Machine-learning estimates, not calculations

[surrogate r2SCAN+rVV10] PtO2(110)/LiH(100) interface: work of interfacial separation = 2.19 J/m2
[surrogate r2SCAN+rVV10] Pbam Y4C5(100) on Pnnm Bi2O2S(110) (remark: this method failed a lab check: work of separation): work of interfacial separation = 1.71 J/m2
[surrogate r2SCAN+rVV10] PdSi(011)/Sr2TiO4(001) interface (remark: this method failed a lab check: work of separation): work of interfacial separation = 1.18 J/m2
[surrogate r2SCAN+rVV10] NbPd3(001)/trigonal Si3N4(10-10) interface (remark: this method failed a lab check: work of separation): work of interfacial separation = 3.09 J/m2
[surrogate r2SCAN+rVV10] C2/m Hf2Te(001) on Pm-3m TiIr3(110): work of interfacial separation = 3.2 J/m2
[surrogate r2SCAN+rVV10] Hf(0001)/RbHoSe2(10-14) interface (remark: this method failed a lab check: work of separation): work of interfacial separation = 1.37 J/m2
[surrogate r2SCAN+rVV10] C2/m NbSb2(001) on Fm-3m CdO(100) (remark: this method failed a lab check: work of separation): work of interfacial separation = 2.15 J/m2
[surrogate r2SCAN+rVV10] Pnnm Pd2B(101) on P-6m2 MoC(10-10): work of interfacial separation = 3.4 J/m2
[surrogate r2SCAN+rVV10] BiO2(11-1)/CuRhO2(01-12) interface: work of interfacial separation = 1.59 J/m2
[surrogate r2SCAN+rVV10] Pm-3m YZn(100) on R-3 ZnTiO3(0001) (remark: this method failed a lab check: work of separation): work of interfacial separation = 2.75 J/m2
[surrogate r2SCAN+rVV10] Ru(0001) in contact with NaTaO3(001) (orthorhombic perovskite type) (remark: this method failed a lab check: a work of adhesion's change between two substrates): work of separation (WoS) = 1.26 J/m2
[surrogate r2SCAN+rVV10] Na2Te(110)/B(11-20) interface: work of interfacial separation = 0.85 J/m2
[surrogate r2SCAN+rVV10] LaSn3(100)/BaNiF6(11-20) interface (remark: this method failed a lab check: work of separation): work of interfacial separation = 3.79 J/m2
[surrogate r2SCAN+rVV10] InP(111)A/Ac2O3(0001) interface: work of interfacial separation = 1.2 J/m2
[surrogate r2SCAN+rVV10] PdCu3(110)/YFeO3(100) interface (remark: this method failed a lab check: work of separation): work of interfacial separation = 2 J/m2
[surrogate r2SCAN+rVV10] NbPd3(101)/SnWO4(010) interface (remark: this method failed a lab check: work of separation): work of interfacial separation = 2.81 J/m2
[surrogate r2SCAN+rVV10] NaInS2(10-14)/KO(110) interface: work of interfacial separation = 0.6 J/m2
[surrogate r2SCAN+rVV10] Pnma CaZrO3(100) on P4/nmm BiOCl(001): work of interfacial separation = 0.44 J/m2
[surrogate r2SCAN+rVV10] TaSi2(10-10)/RhTe(10-10) interface: work of interfacial separation = 2.19 J/m2
[surrogate r2SCAN+rVV10] LaRh(010)/IrO2(110) interface: work of interfacial separation = 3.27 J/m2
[surrogate r2SCAN+rVV10] Fm-3m LaSb(100) on F-43m CdTe(100) (remark: this method failed a lab check: work of separation): work of interfacial separation = 0.86 J/m2
[surrogate r2SCAN+rVV10] Im-3m Nb(110) on Pm-3m LuMg(100): work of interfacial separation = 2.9 J/m2
[surrogate r2SCAN+rVV10] YB12(111)/Li2Te(111) interface (remark: this method failed a lab check: work of separation): work of interfacial separation = 0.8 J/m2
[surrogate r2SCAN+rVV10] PtSn2(111)/LaRh2(100) interface: work of interfacial separation = 2.45 J/m2
[surrogate r2SCAN+rVV10] P21/c Pb2O3(10-1) on I4/mmm Bi2O2Se(103): work of interfacial separation = 0.83 J/m2
[surrogate r2SCAN+rVV10] Sr(111) in contact with N-terminated Ti3AlN(111) (antiperovskite type) (remark: this method has passed no lab check, and failed one on pairs that react): work of separation (WoS) = 1.83 J/m2
[surrogate r2SCAN+rVV10] Im-3m W(110) on R-3m RbSmSe2(0001) (remark: this method failed a lab check: work of separation): work of interfacial separation = 0.36 J/m2
[surrogate r2SCAN+rVV10] I4/m Ti4O5(101) on P-6m2 GaSe(0001) (remark: this method failed a lab check: work of separation): work of interfacial separation = 1.47 J/m2
[surrogate r2SCAN+rVV10] Pm-3m TmMg(100) on P63/mmc Ti2AlN(0001): work of interfacial separation = 3.08 J/m2
[surrogate r2SCAN+rVV10] cubic ZrO2(111)/AlF3(0001) interface: work of interfacial separation = 1.14 J/m2
[surrogate r2SCAN+rVV10] Nb5N6(0001)/YRh2(111) interface: work of interfacial separation = 4.4 J/m2
[surrogate r2SCAN+rVV10] CuZn(110) on MoSi-ended Mo3Si(001) (A15 structure) (remark: this method has passed no lab check, and failed one on pairs that react): work of separation (WoS) = 3.18 J/m2